Estimated by a model fitted to DFT

## cubic FeRh(110)/CsCl-type HoHg(110) interface
ML-r2SCAN+rVV10 results
work of separation (WoS): 2.9 J m⁻²

## hexagonal MnAs(10-10)/trigonal Tm2O2S(01-11) interface
ML-r2SCAN+rVV10 results
remark: this method failed a lab check: work of separation
work of separation (WoS): 0.91 J m⁻²

## CsCl-type PrHg(100)/monoclinic Ta2Te3(20-1) interface
ML-r2SCAN+rVV10 results
work of separation (WoS): 1.62 J m⁻²

## hexagonal NbB2(10-11)/orthorhombic ScSi(010) interface
ML-r2SCAN+rVV10 results
work of separation (WoS): 2.21 J m⁻²